| formula | space group | method | result |
|---|---|---|---|
| ThH2Se | Pmmn | ML-hybrid DFT (HSE06) | clamped-ion dielectric permittivity ε(∞) 8.3 |
| Fr3Er2Br9 | R-3c | ML-r2SCAN and r2SCAN+rVV10 | clamped-ion dielectric permittivity ε(∞) 3.17 |
| Zr2Sn5O14 | P1 | ML-DFT (r2SCAN) | clamped-ion dielectric permittivity ε(∞) 4.34 |
| BaLi2Hf2C6O16 | P1 | ML-hybrid DFT (HSE06) | clamped-ion dielectric permittivity ε(∞) 2.70 |
| Ag3VSe4 | P-43m | ML-r2SCAN and r2SCAN+rVV10 | clamped-ion dielectric permittivity ε(∞) 6.10 |
| ZnAl2P2S | P3m1 | ML-hybrid DFT (HSE06) | clamped-ion dielectric permittivity ε(∞) 6.63 |
| Te$_{3}$Sb$_{2}$O$_{4}$Cl$_{4}$ | I4/mcm, No. 140 | ML-hybrid DFT (HSE06) | clamped-ion dielectric permittivity ε(∞) 5.30 |
| Na4InSbO6 | C2 | ML-hybrid DFT (HSE06) | clamped-ion dielectric permittivity ε(∞) 3.07 |
| hafnium zirconium nitride (Hf$_{2}$ZrN$_{4}$) | P$\bar{3}$m1, No. 164 | ML-DFT (r2SCAN) | clamped-ion dielectric permittivity ε(∞) 9.1 |
| beryllium yttrium gallium oxide (BeYGaO$_{4}$) | Pnma, No. 62 | ML-DFT (r2SCAN) | r2SCAN-calculated ε$_{inf}$ 3.59 |
| GeBiS$_{2}$F | C2/m, No. 12 | ML-HSE06+D3 | clamped-ion dielectric permittivity ε(∞) 8.6 |
| europium gadolinium vanadium oxide (Eu$_{3}$GdV$_{4}$O$_{16}$) | P$\bar{1}$, No. 2 | ML-hybrid DFT (HSE06) | clamped-ion dielectric permittivity ε(∞) 4.03 |
| Sn$_{3}$Ba$_{3}$Te$_{5}$Se | P2$_{1}$, No. 4 | ML-DFT (r2SCAN) | clamped-ion dielectric permittivity ε(∞) 10.0 |
| cesium scandium oxide (CsScO$_{2}$) | P4/nmm, No. 129 | ML-DFT (r2SCAN) | clamped-ion dielectric permittivity ε(∞) 3.47 |
| Cd2BeTe3 | C2 | ML-DFT (r2SCAN) | clamped-ion dielectric permittivity ε(∞) 7.54 |
| lanthanum mercury fluoride (LaHgF$_{6}$) | R$\bar{3}$, No. 148 | ML-hybrid DFT (HSE06) | clamped-ion dielectric permittivity ε(∞) 2.71 |
| Ba2FeCrO5 | Cm | ML-hybrid DFT (HSE06) | clamped-ion dielectric permittivity ε(∞) 4.42 |
| Rb$_{2}$OF$_{8}$ | P1, No. 1 | ML-r2SCAN+U+rVV10 and HSE06 | clamped-ion dielectric permittivity ε(∞) 2.24 |
| magnesium aluminum chromium sulfide (MgAlCrS$_{4}$) | Imma, No. 74 | ML-r2SCAN and PBEsol+U | clamped-ion dielectric permittivity ε(∞) 6.95 |
| palladium zinc sulfide (PdZnS$_{3}$) | C2/m, No. 12 | ML-hybrid DFT (HSE06) | clamped-ion dielectric permittivity ε(∞) 10.3 |
| potassium tin selenide (K$_{2}$Sn$_{2}$Se$_{3}$) | R$\bar{3}$m, No. 166 | ML-r2SCANh | clamped-ion dielectric permittivity ε(∞) 7.80 |
| KCsGeSe$_{3}$ | C2/m, No. 12 | ML-r2SCAN and r2SCAN+rVV10 | clamped-ion dielectric permittivity ε(∞) 4.07 |
| C$_{9}$H$_{17}$NO$_{3}$ | P2$_{1}$, No. 4 | ML-DFT (r2SCAN) | r2SCAN-calculated ε$_{inf}$ 2.35 |
| calcium titanosilicate | C2/c, No. 15 | ML-DFT (r2SCAN) | clamped-ion dielectric permittivity ε(∞) 4.10 |